Q: What does ML-r2SCAN+rVV10 give for a triclinic CsBa2Mn7GeBr4(010) slab (P-1) (from the bulk band edges)?
A: The ionization potential (IP) is 2.81 eV.

Q: What does ML-r2SCAN+rVV10 with HSE06 band edges give for Fm-3m RbCl(100) on Fm-3m RbF(100)?
A: The Ev(RbCl) - Ev(RbF) is 0.98 eV.

Task: estimate the ML-r2SCAN with HSE06 band edges result for Ag vacancy in Hf2Ag2AlSb (I-42d) (in the growth that favours it most) (remark: further charges may be stable).
Answer: defect formation energy with EF halfway between the VBM and CBM 1.32 eV

Task: estimate the ML-r2SCAN+rVV10 result for triclinic Na3TaNb2Cl12O3 (P1).
Answer: me* 7.0 m_e

Task: estimate the ML-r2SCAN+rVV10 with HSE06 band edges result for Cmcm CaSO4(001) on P-3m1 Hf2N2S(0001).
Answer: Ev(CaSO4) - Ev(Hf2N2S) -3.11 eV

Task: estimate the ML-r²SCAN result for orthorhombic Zn9Te4Pb3O20 (Cmc21) (temperature: 300).
Answer: r2SCAN-BTE orientationally averaged lattice thermal conductivity at 300 K in the isotopically pure limit 1.03 W/m·K

Q: What does ML-r2SCAN with hybrid band edges give for a Nd0.6Mg0.4O1.6 gate dielectric on GaN (remark: a learned potential made the glass; this method failed a lab check; 4f levels left out)?
A: The Ec(Nd0.6Mg0.4O1.6) - Ec(GaN) is 1.51 eV.

Q: What does ML-r2SCAN+rVV10 give for the (103) surface of BaLa2ZnTeSe4 (I4/mcm)?
A: The E_surf is 0.66 J m⁻².

Q: What does ML-r²SCAN give for W0.62Ni0.26Zr0.12 amorphous alloy (remark: a learned potential made the glass)?
A: The per-atom formation energy is 0.24 eV atom⁻¹.

Q: What does ML-r²SCAN give for Ti3TaO (Pm-3m)?
A: The elastic shear modulus is 86 GPa.

Q: What does ML-r²SCAN give for paired Mn-on-Pt and Pt-on-Mn antisites in orthorhombic MnPt2 (Pnma) (charge: 0)?
A: The close anti-site pair energy is 0.76 eV.

Task: estimate the ML-r2SCAN+rVV10 result for hexagonal Rb2Ba24P15I3Br2 (P63/m) (temperature: 300).
Answer: r2SCAN-BTE orientationally averaged lattice thermal conductivity at 300 K in the isotopically pure limit 0.72 W/m·K